Neural-network predictions for materials that may not exist (not calculations)

crystal, symmetry, theory, remark, top optical phonon [cm⁻¹]
Au₆Sc₄Ba₁₉O₃₄, #15, ML-r2SCAN, without LO-TO splitting, 656
Sn₁₃HoPO₂₈, #2, ML-r2SCAN, without LO-TO splitting, 817
ZnMg₂LaP₃, #194, ML-r2SCAN, without LO-TO splitting, 383
Sr2CuHfS5, Cmc21, ML-r2SCAN, without LO-TO splitting, 360
Na3InB4O9, P21/m, ML-r2SCAN, without LO-TO splitting, 1491
K2NaLa2As5O13, I-42m, ML-PBE0, without LO-TO splitting, 859
Sr₅As₂S₂, #46, ML-r²SCANh, without LO-TO splitting, 252
Ba9YTaSn6O25, P-421m, ML-r²SCANh, without LO-TO splitting, 796
AlYSrBaO₅, #198, ML-r2SCAN, without LO-TO splitting, 820
Li₂Cs₂SiO₄, #2, ML-r2SCAN, without LO-TO splitting, 920
Sr₃As₄O₁₂Br₂, #147, ML-r2SCAN, without LO-TO splitting, 925
SnLaCuO₄, #189, ML-r2SCAN, without LO-TO splitting, 689
Ga9Sb13, C2/c, ML-r²SCAN+rVV10, without LO-TO splitting, 237
Ti₂AlLiO₆, #12, ML-r2SCAN, without LO-TO splitting, 796
BaMnO3, P3m1, ML-r2SCAN, without LO-TO splitting, 701
cubic MgO₂, -, ML-HSE06, without LO-TO splitting, 903
SiSn8Ge7O28, Cm, ML-r²SCAN+D4, without LO-TO splitting, 919
WMnMgGdO₇, #14, ML-PBEsol+U, without LO-TO splitting, 832
W₄PoTe₁₁O₄₈, #2, ML-r2SCAN, without LO-TO splitting, 947
W₃TaSc₆C₈, #12, ML-r2SCAN, without LO-TO splitting, 766
SnInZr, #63, ML-r2SCAN, without LO-TO splitting, 202
KMnSe₂O₈, #166, ML-HSE06, without LO-TO splitting, 973
Mo₃SeF₂₄, #67, ML-r2SCAN, without LO-TO splitting, 881
InCo₂Ta₂, #127, ML-r2SCAN, without LO-TO splitting, 290